* Ir on top of AlGaN2(000-1): ML-r²SCAN with HSE06 band edges (remark: this method failed a lab check) electron injection barrier 1.97 eV
* NbSi2 on InAlAs2(110): ML-r²SCAN with HSE06 band edges (remark: this method failed a lab check) electron injection barrier 0.51 eV
* ZrNi2Si2 on top of AlAs(001): ML-r²SCAN with HSE06 band edges (remark: this method failed a lab check) electron injection barrier 0.94 eV
* PtTe2 on top of ZnO(10-10): ML-r²SCAN with HSE06 band edges (remark: this method failed a lab check) electron injection barrier 0.50 eV
* VZn3 on Si(110): ML-r²SCAN with HSE06 band edges (remark: this method failed a lab check) electron injection barrier 0.47 eV
* Ta3B4 on top of O-terminated diamond(100): ML-r²SCAN with HSE06 band edges (remark: this method failed a lab check) electron injection barrier 3.72 eV
* TiIr on GaP(001): ML-r²SCAN with HSE06 band edges (remark: this method failed a lab check) electron injection barrier 0.99 eV
* NiGe on 6H-SiC(000-1): ML-r²SCAN with HSE06 band edges (remark: this method failed a lab check) electron injection barrier 1.21 eV
* NbRh on top of BeTe(001): ML-r²SCAN with HSE06 band edges (remark: this method failed a lab check) electron injection barrier 2.03 eV
* ScNiGa2 on β-Ga2O3(001): ML-r²SCAN with HSE06 band edges (remark: this method failed a lab check) electron injection barrier -0.04 eV
* IrSn2 on top of Si(110), with segregated Ag: ML-r²SCAN with HSE06 band edges (remark: this method failed a lab check) electron injection barrier 0.67 eV
* Er5Si3 on top of Ge(100): ML-r²SCAN with HSE06 band edges (remark: this method failed a lab check; 4f levels left out) electron injection barrier 0.29 eV